compound; symmetry; theory; elastic stiffness C66 [GPa]
monoclinic Mn₄MoBi; C2/m, #12; ML-r2SCAN; 61.1